Estimates, from a fitted model

Columns: ML-estimated characteristic Debye temperature [K]; ML-estimated shear modulus [GPa]; ML-estimated elastic modulus E [GPa]
Rh₂Ga | 330 69 189
F₂ | 160 3.52 8.9
LuB₂Cu₃ (P6/mmm) | 400 78 201
Ce₀.₀₈Pr₀.₉₂Mo₂Si₂C | 410 95 240
Ni(SbSe2)2 | 180 14.8 39.3
La(InO)2 | 230 27.8 71
Rh₂Pd₂₀Nd | 280 53 150
BiAgSe | 120 11.7 31.5
Au₀.₁₆Pd₀.₈₄Te₂ | 210 26.1 72
ScSiRh | 430 84 214
Re₇O₃ | 390 153 385
NaAl0.99Ga0.01Si | 380 22.8 55
NiCrTe₂ | 220 30.8 79
H4SF2 | 250 5.5 14.1
Sr3Ti3Fe2O12 | 540 76 195
HfGe6Pb | 250 36.6 93
Nb₀.₁₃V₀.₈₇P₂ (P6/mmm) | 700 130 304
Co0.01Zr0.99C0.96 (Fm-3m) | 700 168 400
Be₂SiGeAs₄ | 430 57 134
Pd4Re2Pt8 | 280 89 246
WLi₂S₃O | 220 10.7 26.7
TmGa2Rh | 270 46.6 125
Pb₂Pt (I4/mcm) | 150 22.7 65
KCoS | 250 15.5 40.4
K₅O₃ | 280 13.6 35.8
Ba4.95Ca0.05In4Bi5 | 130 17.0 42.5
FeCoGeRh | 350 66 176
NiFe₃Tl₄ | 180 25.4 70
Pt₇Sn₃Y₃ | 240 48.2 133
Nd2Si5Ni3 | 450 78 199
Ni4Sb2.96Sn9.04 | 240 38.6 103
Pt₂SnCa | 210 33.5 91